Surrogate-model predictions

| Crystal | Symmetry | Case | Theory | Remark | Result |
|---|---|---|---|---|---|
| Si2N2O | Cmc21 | Te on N's site next to Zn on Si's site | ML-HSE06 | shallow levels aren't counted | transition level below conduction band (-1/-3) 0.35 eV |
| monoclinic hafnium oxide | - | As_{O}–In_{Hf} | ML-HSE06 | shallow levels aren't counted | transition level above valence band (+4/+2) 1.95 eV |
| zinc-blende indium phosphide | - | B_{In}–In_{P} | ML-HSE06 | shallow levels aren't counted | transition level above valence band (0/-1) 1 eV |
| HZO (HfZrO4) | Pc, #7 | Ag_{Hf}–Mg_{Hf}, alloy with ordered site occupancy | estimated HSE06 | shallow levels aren't counted | transition level above valence band (-4/-5) 2.24 eV |
| diamond-cubic silicon | - | vacancy-assisted diffusion of substitutional vanadium on Si sites, q = +2 | ML-estimated r²SCAN | - | migration barrier 1.82 eV |
| wurtzite GaN | P63mc | C on Ga's site next to F on N's site | estimated HSE06 | - | binding energy (positive if they attract) (C_Ga(+1) + F_N(+2) → C_Ga–F_N(+3)) 0.68 eV |
| rhombohedral LaAlO3 | R-3c | Fe on La's site next to Ta on Al's site | ML-HSE06 | - | binding energy (positive if they attract) (between neutral defects) 3.04 eV |
| alpha-quartz GeO2 | P3121 | N on O's site next to Zn on Ge's site | ML-estimated HSE06 | - | binding energy (positive if they attract) (N_O(+1) + Zn_Ge(0) → N_O–Zn_Ge(+1)) 3.15 eV |
| MgO | Fm-3m | Al on Mg's site next to interstitial Na | ML-estimated HSE06 | shallow levels aren't counted | transition level above valence band (+2/0) 6.33 eV |
| 2H-aluminum nitride | - | Mn_{Al}–Mo_{Al} | surrogate HSE06 | - | binding energy (positive if they attract) (Mn_Al(0) + Mo_Al(+2) → Mn_Al–Mo_Al(+2)) 0.52 eV |
| monoclinic gallium oxide | - | Cd_{Ga}–N_{O} | surrogate HSE06 | shallow levels aren't counted | transition level below conduction band (0/-1) 2.01 eV |
| carbon (C) | Fd-3m, #227 | Si_{C}–Li_{i} | ML-HSE06 | shallow levels aren't counted | transition level above valence band (+1/0) 4.32 eV |
| monoclinic zirconia | - | Mg_{Zr}–Re_{Zr} | surrogate HSE06 | - | binding energy (positive if they attract) (Mg_Zr(-2) + Re_Zr(+1) → Mg_Zr–Re_Zr(-1)) 0.56 eV |
| 3C-SiC | F-43m | Al on Si's site next to Zn on C's site | ML-estimated HSE06 | - | binding energy (positive if they attract) (Al_Si(-1) + Zn_C(+1) → Al_Si–Zn_C(0)) 1.09 eV |
| zinc-blende ZnSe | F-43m, #216 | Mg_{Zn}–Cr_{i} | surrogate HSE06 | - | binding energy (positive if they attract) (Mg_Zn(0) + Cr_i(0) → Mg_Zn–Cr_i(0)) 0.16 eV |
| zinc-blende gallium phosphide | - | vacancy-assisted diffusion of substitutional Se on P sites, q = +2 | ML-predicted HSE06 | - | migration barrier 2.94 eV |